A fitted model's guesses for materials that may not exist

Compound & Symmetry & System & Method & Remark & Result \\
\hline
AlAs/Al0.6875Ga0.3125P0.25Sb0.75 heterostructure, pseudomorphic on InP(001) & - & - & ML-HSE06+SOC & this method failed a lab check & valence band lineup (AlAs measured from Al0.6875Ga0.3125P0.25Sb0.75) -0.73 eV \\
Ti9Co9Sb8P6Pd3Ru2 & P-1 & (112) surface & ML-r²SCAN+rVV10 & - & WF 4.45 eV \\
Cu6HfInIrPt7 & P2/m, #10 & - & ML-r2SCAN meta-GGA & - & intraband plasma frequency 4.50 eV \\
STe7Zn8 & P-42m, #111 & (001) slab & ML-r²SCAN+rVV10 & - & VBM depth below vacuum 5.38 eV \\